Output of a DFT surrogate for real and hypothetical materials (not calculations).

Task: estimate the ML-HSE06 on a learned potential's paths result for O migration by the vacancy mechanism in BaO in Fm-3m (charge: -2, path: the easiest).
Answer: migration barrier 0.78 eV

Task: estimate the ML-HSE06 on a learned potential's paths result for Mn migration by the interstitial mechanism in BaMnP2S8 in P-3 (charge: 2, path: the easiest).
Answer: migration barrier 1.13 eV

Q: What does ML-HSE06 on a learned potential's paths give for vacancy-mediated Ba self-diffusion in BaAlS₂ in P4̄m2, no. 115 (ion charge: 1, path: the easiest)?
A: The migration barrier is 1.09 eV.

Task: estimate the ML-HSE06 on a learned potential's paths result for vacancy-mediated La self-diffusion in La₂O₃ in Ia3̄, no. 206 (ion charge: 3, path: the easiest).
Answer: migration barrier 2.11 eV

Task: estimate the ML-HSE06 on a learned potential's paths result for vacancy-mediated O self-diffusion in KBaLaSiO₅ in Ima2, no. 46 (ion charge: -2, path: the easiest).
Answer: migration barrier 0.45 eV

Task: estimate the ML-r2SCAN+rVV10 on a learned potential's paths result for Ba migration by the vacancy mechanism in Ba35AlCuSb21Br7F6 in P21/m (charge: 2, path: the easiest).
Answer: migration barrier 1.06 eV

Task: estimate the ML-r2SCAN on a learned potential's paths result for Cu migration by the vacancy mechanism in Cu2ZnGeS4 in I-4 (charge: 1, path: the easiest).
Answer: migration barrier 1.03 eV

Task: estimate the ML-r2SCAN+rVV10 on a learned potential's paths result for Sᵢ migration in Cs₃Y₂ThS₆ in C2/m, no. 12 (path: the easiest).
Answer: migration barrier 0.81 eV